Surrogate-model predictions

With ML-estimated r2SCAN+rVV10, we obtain for the Fm-3m Au(100)/Pnna SnWO4(010) interface (remark: this method failed a lab check: work of separation) a work of separation W_sep of 0.86 J/m^2. With ML-estimated r2SCAN+rVV10, we obtain for the I41/amd MoB(001)/Pm-3m ScRh3(110) interface a work of separation W_sep of 4.76 J/m^2. With ML-estimated r2SCAN+rVV10, we obtain for P63/mmc Ti3SiC2(0001) on Pnma HfSi(001) a work of separation W_sep of 3.53 J/m^2. Calculations on the Fm-3m Th(110)/F-43m CdSe(110) interface with ML-estimated r2SCAN+rVV10 (remark: this method failed a lab check: work of separation) yield a work of separation W_sep of 2.02 J/m^2. With ML-estimated r2SCAN+rVV10, we obtain for Fm-3m Ni(100) on Fm-3m Rb2SnCl6(100) (remark: this method failed a lab check: work of separation) a work of separation W_sep of 0.4 J/m^2. With ML-estimated r2SCAN+rVV10, we obtain for the P63/mmc Tb(0001)/Pm-3m ScPt3(111) interface a work of separation W_sep of 3.91 J/m^2. Calculations on the C2/m In2Ge2O7(010)/R-3m RbTbSe2(0001) interface with ML-estimated r2SCAN+rVV10 yield a work of separation W_sep of 0.59 J/m^2. With ML-estimated r2SCAN+rVV10, we obtain for Cmcm InI(010) on Pm-3m Ca3SnO(110) a work of separation W_sep of 0.81 J/m^2. Calculations on Fm-3m Rh(100) on P-3m1 Ge2As2Te5(0001) with ML-estimated r2SCAN+rVV10 (remark: this method failed a lab check: work of separation) yield a work of separation W_sep of 2.25 J/m^2. With ML-estimated r2SCAN+rVV10, we obtain for the P41212 TeO2(100)/I222 Ag2BaSnSe4(001) interface a work of separation W_sep of 0.33 J/m^2. With ML-estimated r2SCAN+rVV10, we obtain for the P63/mmc Be(10-10)/I41/amd Sn(110) interface a work of separation W_sep of 1.64 J/m^2. With ML-estimated r2SCAN+rVV10, we obtain for the P42/mnm MgF2(100)/R-3m RbPrSe2(0001) interface a work of separation W_sep of 0.21 J/m^2. Calculations on the P21/c Ca3WO6(10-1)/P-62m CaP(10-10) interface with ML-estimated r2SCAN+rVV10 yield a work of separation W_sep of 2.19 J/m^2. Calculations on I41/amd Sn(110) on Fm-3m Al(110) with ML-estimated r2SCAN+rVV10 yield a work of separation W_sep of 1.53 J/m^2. With ML-estimated r2SCAN+rVV10, we obtain for Sn(100) on N-ended Ti3AlN(001) (antiperovskite structure) (remark: this method has passed no lab check, and failed one on pairs that react) a work of separation W_sep of 2.01 J/m^2. With ML-estimated r2SCAN+rVV10, we obtain for the Pnma Ru4Si3(010)/P-6m2 WC(11-20) interface a work of separation W_sep of 4.04 J/m^2. With ML-estimated r2SCAN+rVV10, we obtain for the Pm-3m BaMoO3(100)/R-3m Bi(0001) interface a work of separation W_sep of 0.8 J/m^2. Calculations on the Ibam Ba2ZnAs2(110)/P-3m1 La2O2Se(01-11) interface with ML-estimated r2SCAN+rVV10 yield a work of separation W_sep of 0.54 J/m^2. Calculations on the I4/mmm NbGa3(001)/Pm-3m PdCu3(100) interface with ML-estimated r2SCAN+rVV10 yield a work of separation W_sep of 3.99 J/m^2. Calculations on the I4/mmm Pt2Si(101)/Pm-3m ThRh3(100) interface with ML-estimated r2SCAN+rVV10 yield a work of separation W_sep of 3.76 J/m^2. Calculations on Fm-3m Al(111) on R-3 MgTiO3(01-12) with ML-estimated r2SCAN+rVV10 (remark: this method failed a lab check: work of separation) yield a work of separation W_sep of 1.36 J/m^2. Calculations on the R-3m Bi(01-12)/Cmcm ScGe(111) interface with ML-estimated r2SCAN+rVV10 yield a work of separation W_sep of 0.96 J/m^2. With ML-estimated r2SCAN+rVV10, we obtain for I4/mcm Co2B(101) on P63/mmc Sm(0001) a work of separation W_sep of 3.65 J/m^2. Calculations on C2/m CoGe(100) on Fd-3m HfW2(111) with ML-estimated r2SCAN+rVV10 yield a work of separation W_sep of 4.48 J/m^2. With ML-estimated r2SCAN+rVV10, we obtain for the Pm-3m NdZn(100)/I4/mmm HfH2(112) interface a work of separation W_sep of 2.25 J/m^2. With ML-estimated r2SCAN+rVV10, we obtain for the P63/mmc Ta3AlC2(0001)/R-3c InF3(0001) interface (remark: this method failed a lab check: work of separation) a work of separation W_sep of 2.59 J/m^2. With ML-estimated r2SCAN+rVV10, we obtain for the F-43m TaRuSb(100)/Pa-3 MgSe2(110) interface a work of separation W_sep of 2.15 J/m^2. With ML-estimated r2SCAN+rVV10, we obtain for Pna21 CdP2(100) on Pnma NaMgF3(010) a work of separation W_sep of 0.54 J/m^2. Calculations on P6/mmm LaZn5(0001) on P63/mmc WB2(0001) with ML-estimated r2SCAN+rVV10 yield a work of separation W_sep of 4.18 J/m^2. With ML-estimated r2SCAN+rVV10, we obtain for the Pm-3m ZrRu(100)/P-3m1 Ta2C(10-10) interface a work of separation W_sep of 6.11 J/m^2. With ML-estimated r2SCAN+rVV10, we obtain for Fm-3m LaH2(111) on P21/m Nb2Se3(10-1) a work of separation W_sep of 1.49 J/m^2. Calculations on a film of Sr(111) on Nb2C(0001) with ML-estimated r2SCAN+rVV10 (remark: this method has passed no lab check, and failed one on pairs that react) yield a work of separation W_sep of 2 J/m^2.